NASICON-type CsHf2(PO4)3
functional: ML-r²SCAN
estimated slope of the minimum direct gap vs. ln(V/V0): -5.93 eV

Tl2CrS2F (P-3m1)
functional: ML-r²SCAN
estimated slope of the minimum direct gap vs. ln(V/V0): 0.61 eV